Neither calculated nor measured, every value below is a machine-learned model's estimate of what the named method would find. Some random noise has been added.

The pair dissociation energy (energy needed to split the neutral pair into isolated neutral defects) that surrogate HSE assigns to the nearest-neighbour pair of one Zr atom adsorbed on the sheet and one O atom in place of a host Mo atom in 1L MoTe2 is 4.6 eV.
Evaluating the relaxed film-substrate work of separation for ε-TaN-structured TaN(11-20) coated with Al(111), with Cl impurities at 4.6e14 cm⁻² at the boundary (remark: not checked against measurements) with surrogate r²SCAN gives 0.6 J m⁻².
With exchange and correlation described by surrogate r²SCAN, the work of adhesion (energy per area to part the interface into relaxed surfaces, leaving the impurity where the energy is lower) for Cu(111) on Ru-terminated RuSi(111) with 1.2e15 N atoms per square centimetre trapped beneath the film (remark: not checked against measurements) is 0.5 J m⁻².
Surrogate r2SCAN+rVV10 predicts the separation energy per unit area (after relaxation, impurity kept on the side that minimizes the energy) for an overlayer of Au(111) on Y2SiO5(-111) with Cr impurities at 2.6e14 cm⁻² at the buried interface (remark: this method failed a lab check: a work of adhesion's change between two substrates) to be about 1.5 J m⁻².
Method: surrogate HSE; property: binding energy (positive if bound) for neutral defects; structure: Cu on Si's site next to interstitial N in diamond cubic Si (Fd-3m); value: 1.3 eV.
The segregation energy per atom (most stable interface position minus a position inside the semiconductor) for F at an interstitial site sitting between the Cu (fcc) film and the Si(111) surface (remark: an idealized interface), according to surrogate r²SCAN, is -0.6 eV.
Based on surrogate HSE, the complex binding energy (neutral pair from neutral constituents, positive if bound) for a Mo substitutional on In adjacent to a Cl substitutional on O in bixbyite In2O3 (Ia-3) is estimated at -0.4 eV.
Based on surrogate r²SCAN, the interfacial segregation energy (energy at the preferred interface site, taking the semiconductor interior as zero) for the B interstitial at the interface between Hf (hcp) and Si(110) (remark: an idealized interface) is estimated at about -4.18 eV.
If surrogate HSE is used for carbon in an interstitial position adjacent to lithium in an interstitial position in Si-I, the resulting pair binding energy (energy released on pairing) for neutral defects is 0.99 eV.
Within surrogate HSE, the pair binding energy (energy released on pairing) for neutral defects for a pair made of an oxygen vacancy and substitutional vanadium on the lanthanum site in A-lanthanum oxide comes to 0.5 eV.
